Approximate values from a learned model for materials that may not exist.

| Formula | Symmetry | System | Functional | Remark | Result |
|---|---|---|---|---|---|
| CsN₈ | P6/mmm, no. 191 | - | ML-r2SCAN+rVV10 | - | shear modulus 6.4 GPa |
| platinum containing dissolved lanthanum at 650 kelvin | - | - | ML-r²SCAN | - | free energy of segregation to grain boundaries -1.39 eV |
| Hf₂Au₃ | Imm2, no. 44 | - | ML-r2SCAN, from the Fermi surface | - | mean plasma frequency 3.29 eV |
| amorphous Co66Al23P11 oxide | - | - | ML-r2SCAN with HSE06's shift | a learned potential made the glass; this method failed a lab check | predicted Tauc gap 4.04 eV |
| La₃S | I4̄, no. 82 | (S_La + La_S) defect complex, charge: 0 | ML-r²SCAN | - | energy to exchange two nearby atoms 3.14 eV |
| Na2InIrS4 | R-3m | F on S's site, in the growth that favours it most | ML-r2SCAN+rVV10 with HSE06 band edges | further charges may be stable | formation energy with Fermi level in mid gap 1.78 eV |
| Ni(SCN)₂ | C2/c, no. 15 | - | ML-r²SCAN | - | electronic permittivity 4.56 |
| film of Ag(001) on CeO₂(111) (fluorite type) | - | - | ML-r2SCAN+rVV10 | this method failed a lab check | work of separation 0.93 J/m² |
| Ba0.5Pb0.5ZrO3/PbHfO3 on KNbO3(001) | - | - | an ML model of a dielectric-dependent hybrid with spin–orbit coupling | this method failed a lab check | hole barrier from the first layer into the second 0.00 eV |
| LaIn₀.₂₅Sc₀.₇₅O₃/PbTiO₃ interface, (001) orientation, at the in-plane lattice constant of BaSnO₃ | - | - | an ML model of a dielectric-dependent hybrid with spin–orbit coupling | this method failed a lab check | electron barrier from the first layer into the second -2.91 eV |
| amorphous Al₂₁.₁P₁₃.₅O₆₅.₄ | - | - | ML-r2SCAN with HSE06's shift | a learned potential made the glass; this method failed a lab check | predicted Tauc gap 6.74 eV |
| CaAuGaO₄ | C2/c, no. 15 | - | ML-r²SCAN | - | electron effective mass 1.18 electron masses |